# Neural-network predictions for real and hypothetical materials (not first-principles results)

[ML-HSE06 + SOC] GaSb0.6875As0.3125/In0.0625Al0.8125Ga0.125Sb heterojunction, coherently strained to (110)-oriented InP (remark: this method failed a lab check): conduction band step from GaAs0.3125Sb0.6875 to In0.0625Al0.8125Ga0.125Sb = 0.08 eV